Estimated by a model fitted to DFT

[ML-HSE06] monoclinic gallium sesquioxide, complex formed by a Cu-for-Ga substitution and a Se-for-O substitution (Cu(Ga)–Se(O)): association energy ((Cu(Ga)–Se(O))^- formed from Cu(Ga)^- + Se(O)^0, > 0 is attractive) = 0.8 eV